At the ML-r2SCAN+rVV10 with HSE06 band edges level, Pt (001)/Li2O (110) shows a Φ_Bn of 4.0 eV.
According to ML-r2SCAN+rVV10 with HSE06 band edges, Co (0001)/rutile-type SiO2 (110) has a Φ_Bn of 3.7 eV.
At the ML-r2SCAN+rVV10 with HSE06 band edges level, CuAu(101) on NaF(110) (rock salt structure) shows a Φ_Bn of 3.9 eV.
According to ML-r2SCAN+rVV10 with HSE06 band edges, Bi (0001)/BaSO4 (100) has a Φ_Bn of 3.3 eV.
According to ML-r2SCAN+rVV10 with HSE06 band edges, Ag (111)/CeO2 (111) has a Φ_Bn of 0.8 eV.
According to ML-r2SCAN+rVV10 with HSE06 band edges, Al (001)/AlF3 (11−20) has a Φ_Bn of 1.6 eV.
At the ML-r2SCAN+rVV10 with HSE06 band edges level, Tl(0001) on SrF2(111) (fluorite structure) shows a Φ_Bn of 3.0 eV.
At the ML-r2SCAN+rVV10 with HSE06 band edges level, Ag (001)/MoO3 (100) shows a Φ_Bn of 0.4 eV.
At the ML-r2SCAN+rVV10 with HSE06 band edges level, CoAl (110)/β-silicon nitride-type Si3N4 (10−10) shows a Φ_Bn of 3.5 eV.
At the ML-r2SCAN+rVV10 with HSE06 band edges level, Al3Sc (111)/LiNbO3 (11−20) shows a Φ_Bn of 0.6 eV.
At the ML-r2SCAN+rVV10 with HSE06 band edges level, Au(001) on Nb2O5(100) (B-type pentoxide structure) shows a Φ_Bn of 0.4 eV.
At the ML-r2SCAN+rVV10 with HSE06 band edges level, Tl (0001)/baddeleyite-type HfO2 (−111) shows a Φ_Bn of 1.4 eV.